These calculated values have been blurred a little, so none is exact

Crystal	Space group	System	Theory	Remark	Result
cubic yttrium(III) oxide	#206	Al_{Y}-O_{i} associate	approximate HSE	-	binding energy of the complex ((Al_{Y}–O_{i}) (q = -2) formed from Al_{Y} (q = 0) + O_{i} (q = -2), energy released on pairing) 0.56 eV
zinc-blende gallium monophosphide	-	interstitial arsenic (As_{i}) diffusion, q = -1	approximate r²SCAN	-	three-dimensional migration energy 1.1 eV
α-aluminium oxide	-	Ca_{Al}-Ti_{Al} associate	approximate HSE	-	binding energy of the complex ((Ca_{Al}–Ti_{Al}) (q = +2) formed from Ca_{Al} (q = +1) + Ti_{Al} (q = +1), energy released on pairing) -0.2 eV
hexagonal boron nitride	-	Be_{B}-Si_{B} associate	approximate HSE	Be_B–Si_B(-2) may not be converged	E_CBM - E(0/2-) 1.87 eV